Formula  Symmetry  Method  Cohesive energy per atom [eV per atom]
AgPt3  Imm2, no. 44  ML-r2SCAN meta-GGA  4.98
CsKSn2As2  P3m1, no. 156  ML-r²SCAN+rVV10  2.95
RuC2O5  P-1  ML-r²SCAN+rVV10  5.68
Ca8As5Cl  I-4, no. 82  ML-r²SCAN+rVV10  4.01
NbCrRh2  P4/mmm, no. 123  ML-r2SCAN meta-GGA  5.59
La3Zr14In21BiSb7  Cmcm  ML-r2SCAN meta-GGA  4.12
Cs2Ca4Sn  F-43m, no. 216  ML-r2SCAN meta-GGA  2.07
Sn2Mg5Ca3  C2/m, no. 12  ML-r2SCAN meta-GGA  2.44
Ti2MnHf2  Immm, no. 71  ML-r2SCAN meta-GGA  5.10
Lu4Ir7Pd6  Im-3m  ML-r2SCAN meta-GGA  6.01
La6ScAu2  P21/c  ML-r2SCAN meta-GGA  4.21
La4CoMn3  P4/mmm, no. 123  ML-r2SCAN meta-GGA  3.68
LaTmS3  Pnma  ML-r²SCAN+rVV10  6.11
Sr3MnTi2O9  P-1, no. 2  ML-r2SCAN meta-GGA  6.10
K2Pa2O5F2  I4/mmm, no. 139  ML-r2SCAN meta-GGA  6.27
NiPd2O5  C2/c, no. 15  ML-r2SCAN meta-GGA  4.08
AlBrF2  P3221, no. 154  ML-r²SCAN+rVV10  4.70
LaPt2Al  Pnma, no. 62  ML-r2SCAN meta-GGA  5.91
La2IrCuAu  P4/nmm, no. 129  ML-r2SCAN meta-GGA  5.09
ordered Cs0.75Na0.25Pb  Cmcm, no. 63  ML-r2SCAN meta-GGA  2.16
Sr3Ni2Sn4  C2/m, no. 12  ML-r2SCAN meta-GGA  3.61
La2Al3Sn  Pmm2, no. 25  ML-r2SCAN meta-GGA  4.27
Sr4BiAsBr2  P2/m, no. 10  ML-r²SCAN+rVV10  3.73
NiRuRh2  P4/mmm, no. 123  ML-r2SCAN meta-GGA  5.39
AuZr2Br  Cm, no. 8  ML-r²SCAN+rVV10  5.12
Sc2Se2S  Cmcm  ML-r2SCAN meta-GGA  5.17
Hf4NbAu3  P4/mmm, no. 123  ML-r2SCAN meta-GGA  5.66
Ce2Fe2BiBRh8Br4  P3, no. 143  ML-r2SCAN meta-GGA  4.84
MgAlIrSe4  Imma, no. 74  ML-r2SCAN meta-GGA  4.06
ordered CuAs0.5P0.5  R3m, no. 160  ML-r2SCAN meta-GGA  3.47
Sr2Hf3SnO9  Pm, no. 6  ML-r2SCAN meta-GGA  6.79
LaAu2SiSe4  I222  ML-r2SCAN meta-GGA  4.05